To the reader: each result here is what a machine-learned model estimates the named functional would give, not a calculation or measurement. Some random noise has been added.

This section concerns the W(110)/Ti5Si3(10-10) interface after the addition of a sheet density of 1.1e15 manganese atoms per cm² (remark: this method has passed no lab check, and failed one on pairs that react), whose relaxed work of adhesion in ML-r²SCAN+rVV10 is 4.97 J/m2.
The work of separation (relaxed separated slabs minus the joined interface, per unit area, with the impurity on its preferred side) for the Cu(001)/TiSi-terminated Ti5Si3(10-11) boundary decorated with 1.1e15 atoms/cm² of fluorine (remark: not checked against measurements), according to ML-r2SCAN, is 0.0 J/m2.
ML-r²SCAN+rVV10 puts the impurity-modified work of separation for Ga(010) bonded to W2C(111) with oxygen at a coverage of 1.36 ML in between (remark: this method has passed no lab check, and failed one on pairs that react) at 1.66 J/m2.
Our ML-r2SCAN estimate of the relaxed separation energy per unit area for the TiN(001)/Ta3N5(110) junction incorporating 4.4 chlorine atoms per square nanometre (remark: not checked against measurements) is 0.1 J/m2.
The ML-r²SCAN+rVV10 prediction for the interfacial work of separation (both surfaces relaxed, impurity retained by the one that binds it more strongly) of Ag(001) deposited over sulfur at a dose of 9.4e14 cm^-2 on Pd2Si(11-21) (remark: this method has passed no lab check, and failed one on pairs that react) is 1.52 J/m2.
The ML-r2SCAN functional places the interfacial work of separation (both surfaces relaxed, impurity retained by the one that binds it more strongly) for the Cu3Au(111)/Ni2Si(101) junction incorporating 13.7 titanium atoms per square nanometre (remark: not checked against measurements) at about 3.30 J/m2.
The separation energy per unit area (after relaxation, impurity kept on the side that minimizes the energy) for the TiN(001)/tetragonal zirconia-type HfO2(101) stack with 6.7e14 atoms/cm² of fluorine between the layers (remark: not checked against measurements), according to ML-r2SCAN, is 1.4 J/m2.
At the ML-r²SCAN+rVV10 level, the work of adhesion (energy per area to part the interface into relaxed surfaces, leaving the impurity where the energy is lower) for Os(0001) in contact with ZnO(10-10) across an interface containing hydrogen at a coverage of 1/2 ML (remark: this method failed a lab check: a work of adhesion's change between two substrates) is 1.5 J/m2.
The ML-r2SCAN prediction for the relaxed film-substrate work of separation of Pb(001) on YF3(001) with hydrogen at 4.6 atoms per nm² trapped beneath the film (remark: not checked against measurements) is 0.0 J/m2.
Note on Ni(001) on LiGaO2(010) with carbon at an areal density of 13.1 nm^-2 where the two meet (remark: this method failed a lab check: a work of adhesion's change between two substrates): relaxed separation work with ML-r²SCAN+rVV10 is 1.5 J/m2.
ML-r2SCAN | a film of Pt(111) on SnO2(101) with boron at a dose of 2.8e14 cm^-2 at the interface (remark: not checked against measurements) | relaxed separation work | 1.1 J/m2
Applied to N-terminated ε-TaN-type TaN(11-21) coated with Cr(110), with 0.58 ML of manganese at the boundary (remark: this method has passed no lab check, and failed one on pairs that react), ML-r²SCAN+rVV10 gives the separation energy per unit area (after relaxation, impurity kept on the side that minimizes the energy) as 4.1 J/m2.
This section concerns a layer of Pb(001) on a substrate of Ti-terminated Ti2AlC(0001) with 5.2e14 atoms/cm² of carbon sandwiched between them (remark: this method has passed no lab check, and failed one on pairs that react), whose relaxed work of separation (impurity left on the energetically preferred surface) in ML-r²SCAN+rVV10 is 1.90 J/m2.
As for In(101) deposited over zirconium at an areal density of 13.0 nm^-2 on B-terminated VB2(0001) (remark: not checked against measurements), the work of separation after relaxation with ML-r2SCAN comes out at about 2.4 J/m2.
The ML-r²SCAN+rVV10 result for the relaxed work of separation of baddeleyite-type HfO2(111) covered first with 10.3 atoms of phosphorus per square nanometre and then with Pd(001) (remark: this method failed a lab check: a work of adhesion's change between two substrates) is 0.7 J/m2.
The relaxed work of separation (cost per unit area of detaching the film, with the impurity on the more favourable face) for Al(111) on HfC(110) with 1/4 ML of chlorine trapped beneath the film (remark: not checked against measurements), according to ML-r2SCAN, is 2.16 J/m2.
The ML-r²SCAN+rVV10 value of the relaxed adhesion energy (work per area to split the interface, minimized over which surface keeps the impurity) for KTaO3(110) covered first with 0.55 ML of nitrogen and then with Rh(111) (remark: this method failed a lab check: a work of adhesion's change between two substrates) is 0.64 J/m2.
